## monolayer MoSe2 on Pt(110)
ML-r²SCAN+rVV10 with HSE06 band edges results
remark: this method failed a lab check
electron barrier height: 0.9 eV